ML-RPBE predicts that the (001) surface of MgZr2N3 (space group Immm) has an adsorption energy of CO by RPBE of -0.50 eV. ML-r2SCAN gives the (001) surface of Rh3Ca (space group C2/m) an adsorption energy of H2O by r2SCAN of -0.89 eV. an ML model of the study of adsorption in HSE06+D4 (starting from r2SCAN's structures) predicts that the (101) surface of Ca2N2Se (space group C2/c) has an adsorption energy of H by HSE06+D4 of -0.03 eV. ML-r2SCAN gives the (0001) surface of Cr4Y3LaO12 (space group P-3m1) an adsorption energy of Cl by r2SCAN of -1.47 eV. ML-r2SCAN predicts that the (110) surface of La4IrAsS2 (space group P2/m) has an adsorption energy of F by r2SCAN of -2.63 eV. ML-RPBE gives the (201) surface of BiLiTe (space group P2_13) an adsorption energy of H by RPBE of 0.50 eV. an ML model of the study of adsorption in HSE06 (starting from r2SCAN+rVV10's structures) gives the (10-11) surface of Mo3Nb3GeSi (space group R3) an adsorption energy of O by HSE06 of -1.93 eV. an ML model of the study of adsorption in HSE06 (starting from r2SCAN's structures) predicts that the (11-2) surface of Sn4Ag3 (space group C2/m) has an adsorption energy of H by HSE06 of 0.36 eV. ML-BEEF-vdW, on RPBE's structures predicts that the (010) surface of B2Zn3As5 (space group Pmn21) has an adsorption energy of H by BEEF-vdW of -0.17 eV. an ML model of the study of adsorption in HSE06+D4 (starting from r2SCAN's structures) gives the (0001) surface of Cr5Ge3 (space group P63/mcm) an adsorption energy of O by HSE06+D4 of -1.05 eV. an ML model of the study of adsorption in HSE06 (starting from r2SCAN's structures) gives the (101) surface of YRhGe (space group Pnma) an adsorption energy of H by HSE06 of -0.87 eV. an ML model of the study of adsorption in HSE06+D4 (starting from r2SCAN+rVV10's structures) predicts that the (100) surface of Cu2Nb3Mn4Ge2P2 (space group P2) has an adsorption energy of O by HSE06+D4 of -1.18 eV.